# Predictions of a model fitted to DFT for possibly hypothetical materials (not calculations)

Calculations on 1L α-In₂Se₃ (tetrahedral In down) on a Pd(100) electrode with ML-r2SCAN+rVV10 with HSE06 band edges (remark: this method failed a lab check) yield an n-type SBH of 0.42 eV.
With ML-r2SCAN+rVV10 with HSE06 band edges, we obtain for 1L MoSi₂N₄ on a Pb(100) electrode (remark: this method failed a lab check) an n-type SBH of 0.20 eV.
With ML-r2SCAN+rVV10 with HSE06 band edges, we obtain for 1L BiOI on a Ti(101̄0) electrode (remark: this method failed a lab check) an n-type SBH of -0.65 eV.
Calculations on monolayer arsenene on NiSi2(111) with ML-r2SCAN+rVV10 with HSE06 band edges (remark: this method failed a lab check) yield an n-type SBH of 0.75 eV.
With ML-r2SCAN+rVV10 with HSE06 band edges, we obtain for 1L GaTe on a HfN(100) electrode (remark: this method failed a lab check) an n-type SBH of 0.39 eV.
Calculations on monolayer WSSe (S side down) on Zn(10-10) with ML-r2SCAN+rVV10 with HSE06 band edges (remark: this method failed a lab check) yield an n-type SBH of 0.50 eV.
Calculations on monolayer Bi2Te3 on VS2 with ML-r2SCAN+rVV10 with HSE06 band edges (remark: this method failed a lab check) yield an n-type SBH of 0.26 eV.
Calculations on 1L WSi₂N₄ on a Ti₂CCl₂ electrode with ML-r2SCAN+rVV10 with HSE06 band edges (remark: this method failed a lab check) yield an n-type SBH of 2.00 eV.
With ML-r2SCAN+rVV10 with HSE06 band edges, we obtain for monolayer InSe on Td-MoTe2 (remark: this method failed a lab check) an n-type SBH of 0.73 eV.
With ML-r2SCAN+rVV10 with HSE06 band edges, we obtain for 1L GaSe on a PdTe₂ electrode (remark: this method failed a lab check) an n-type SBH of 1.32 eV.
With ML-r2SCAN+rVV10 with HSE06 band edges, we obtain for monolayer WS2 on PdBi2 (remark: this method failed a lab check) an n-type SBH of 0.34 eV.
With ML-r2SCAN+rVV10 with HSE06 band edges, we obtain for monolayer PtSe2 on TiC(100) (remark: this method failed a lab check) an n-type SBH of 0.65 eV.
With ML-r2SCAN+rVV10 with HSE06 band edges, we obtain for 1L HfS₂ on a ZrSiSe electrode (remark: this method failed a lab check) an n-type SBH of 0.29 eV.
With ML-r2SCAN+rVV10 with HSE06 band edges, we obtain for 1L WSe₂ on a ZrSiS electrode (remark: this method failed a lab check) an n-type SBH of 1.35 eV.
Calculations on 1L MoTe₂ on a NbSe₂ electrode with ML-r2SCAN+rVV10 with HSE06 band edges (remark: this method failed a lab check) yield an n-type SBH of 1.37 eV.
Calculations on 1L ZrNCl on a V(110) electrode with ML-r2SCAN+rVV10 with HSE06 band edges (remark: this method failed a lab check) yield an n-type SBH of -0.18 eV.
Calculations on monolayer SnO on RuO2(110) with ML-r2SCAN+rVV10 with HSE06 band edges (remark: this method failed a lab check) yield an n-type SBH of 2.32 eV.
With ML-r2SCAN+rVV10 with HSE06 band edges, we obtain for monolayer ZrNCl on HfSiS (remark: this method failed a lab check) an n-type SBH of 0.30 eV.
With ML-r2SCAN+rVV10 with HSE06 band edges, we obtain for 1L BiOCl on an Os(0001) electrode (remark: this method failed a lab check) an n-type SBH of -0.11 eV.
With ML-r2SCAN+rVV10 with HSE06 band edges, we obtain for monolayer GaTe on Pb(100) (remark: this method failed a lab check) an n-type SBH of 0.49 eV.
Calculations on 1L Sb₂Te₃ on a Pb(100) electrode with ML-r2SCAN+rVV10 with HSE06 band edges (remark: this method failed a lab check) yield an n-type SBH of -0.22 eV.
With ML-r2SCAN+rVV10 with HSE06 band edges, we obtain for 1L MoSe₂ on a Fe(110) electrode (remark: this method failed a lab check) an n-type SBH of 0.79 eV.
Calculations on monolayer PtTe2 on Ni(100) with ML-r2SCAN+rVV10 with HSE06 band edges (remark: this method failed a lab check) yield an n-type SBH of 0.99 eV.
With ML-r2SCAN+rVV10 with HSE06 band edges, we obtain for 1L PbI₂ on a TiN(100) electrode (remark: this method failed a lab check) an n-type SBH of -0.59 eV.
With ML-r2SCAN+rVV10 with HSE06 band edges, we obtain for 1L MoSSe (Se side down) on a Rh(111) electrode (remark: this method failed a lab check) an n-type SBH of 1.05 eV.
With ML-r2SCAN+rVV10 with HSE06 band edges, we obtain for monolayer PtS2 on NiAl(110) (remark: this method failed a lab check) an n-type SBH of 1.22 eV.
With ML-r2SCAN+rVV10 with HSE06 band edges, we obtain for monolayer MoSSe (Se side down) on Ti(10-11) (remark: this method failed a lab check) an n-type SBH of 0.94 eV.
With ML-r2SCAN+rVV10 with HSE06 band edges, we obtain for 1L PtSe₂ on a HfSiS electrode (remark: this method failed a lab check) an n-type SBH of 0.76 eV.
With ML-r2SCAN+rVV10 with HSE06 band edges, we obtain for 1L PbI₂ on a ZrSiTe electrode (remark: this method failed a lab check) an n-type SBH of 0.71 eV.
With ML-r2SCAN+rVV10 with HSE06 band edges, we obtain for 1L ZrNCl on a Td-WTe₂ electrode (remark: this method failed a lab check) an n-type SBH of 0.21 eV.
Calculations on 1L BiOCl on an Os(101̄0) electrode with ML-r2SCAN+rVV10 with HSE06 band edges (remark: this method failed a lab check) yield an n-type SBH of -0.22 eV.
Calculations on 1L SnS₂ on a Zn(101̄0) electrode with ML-r2SCAN+rVV10 with HSE06 band edges (remark: this method failed a lab check) yield an n-type SBH of 0.18 eV.